Approximate values from a learned model for possibly hypothetical materials:

With ML-HSE06 + spin-orbit coupling, we obtain for the interface of Hg<sub>0.375</sub>Mg<sub>0.625</sub>S with Al<sub>0.3125</sub>Ga<sub>0.6875</sub>As, coherently strained to (001)-oriented GaAs (remark: this method failed a lab check) a CBM of the second layer relative to the first layer of 0.8 eV. With ML-HSE06 + spin-orbit coupling, we obtain for the interface of cadmium telluride with MgSe<sub>0.25</sub>Te<sub>0.75</sub>, coherently strained to (001)-oriented Zn<sub>0.125</sub>Cd<sub>0.875</sub>Se (remark: this method failed a lab check) a CBM of the second layer relative to the first layer of 0.7 eV. With ML-HSE06 + spin-orbit coupling, we obtain for the interface of Hg<sub>0.3125</sub>Mg<sub>0.6875</sub>S<sub>0.5625</sub>Te<sub>0.4375</sub> with zinc telluride, coherently strained to (001)-oriented InP (remark: this method failed a lab check) a CBM of the second layer relative to the first layer of 1.1 eV. Calculations on the interface of Al<sub>0.375</sub>Ga<sub>0.625</sub>As with In<sub>0.1875</sub>Ga<sub>0.8125</sub>As, coherently strained to (001)-oriented GaAs with ML-HSE06 + spin-orbit coupling (remark: this method failed a lab check) yield a CBM of the second layer relative to the first layer of -0.5 eV. With ML-HSE06 + spin-orbit coupling, we obtain for the interface of aluminum phosphide with GaAs<sub>0.25</sub>P<sub>0.75</sub>, coherently strained to (001)-oriented AlAs<sub>0.5</sub>Sb<sub>0.5</sub> (remark: this method failed a lab check) a CBM of the second layer relative to the first layer of 0.2 eV. Calculations on the interface of aluminum antimonide with In<sub>0.5625</sub>Al<sub>0.4375</sub>As, coherently strained to (110)-oriented AlSb with ML-HSE06 + spin-orbit coupling (remark: this method failed a lab check) yield a CBM of the second layer relative to the first layer of -1.2 eV. With ML-HSE06 + spin-orbit coupling, we obtain for the interface of cadmium oxide with In<sub>0.125</sub>Al<sub>0.875</sub>N, coherently strained to (0001)-oriented AlN (remark: this method failed a lab check) a CBM of the second layer relative to the first layer of 1.7 eV. With ML-HSE06 + spin-orbit coupling, we obtain for Si0.84375Ge0.15625/Cu on InP(001) (remark: this method failed a lab check) a CBM of the second layer relative to the first layer of 0.5 eV. With ML-HSE06 + spin-orbit coupling, we obtain for In0.0625Al0.9375As/Al0.8125Ga0.1875As on In0.6875Ga0.3125P(110) (remark: this method failed a lab check) a CBM of the second layer relative to the first layer of 0.1 eV. With ML-HSE06 + spin-orbit coupling, we obtain for the interface of ZnS<sub>0.125</sub>Te<sub>0.875</sub> with In<sub>0.875</sub>Al<sub>0.125</sub>As, coherently strained to (001)-oriented Ge (remark: this method failed a lab check) a CBM of the second layer relative to the first layer of -1.0 eV. With ML-HSE06 + spin-orbit coupling, we obtain for Si0.84375Ge0.15625/Si0.3125Ge0.6875 on GaAs(110) (remark: this method failed a lab check) a CBM of the second layer relative to the first layer of 0.3 eV. With ML-HSE06 + spin-orbit coupling, we obtain for the interface of In<sub>0.75</sub>Ga<sub>0.25</sub>As with AlP<sub>0.375</sub>Sb<sub>0.625</sub>, coherently strained to (001)-oriented In<sub>0.25</sub>Al<sub>0.75</sub>As (remark: this method failed a lab check) a CBM of the second layer relative to the first layer of 0.8 eV. Calculations on In0.125Ga0.875As/In0.125Al0.875As on GaAs(001) with ML-HSE06 + spin-orbit coupling (remark: this method failed a lab check) yield a CBM of the second layer relative to the first layer of 0.3 eV. Calculations on the interface of germanium with Si<sub>0.28125</sub>Ge<sub>0.71875</sub>, coherently strained to (001)-oriented Si with ML-HSE06 + spin-orbit coupling (remark: this method failed a lab check) yield a CBM of the second layer relative to the first layer of -0.1 eV. With ML-HSE06 + spin-orbit coupling, we obtain for the interface of Al<sub>0.0625</sub>Ga<sub>0.9375</sub>As with MgSe<sub>0.9375</sub>Te<sub>0.0625</sub>, coherently strained to (001)-oriented AlP (remark: this method failed a lab check) a CBM of the second layer relative to the first layer of -0.2 eV. With ML-HSE06 + spin-orbit coupling, we obtain for the interface of CdS<sub>0.5</sub>Se<sub>0.5</sub> with In<sub>0.125</sub>Ga<sub>0.875</sub>As<sub>0.3125</sub>Sb<sub>0.6875</sub>, coherently strained to (001)-oriented GaSb (remark: this method failed a lab check) a CBM of the second layer relative to the first layer of 0.2 eV.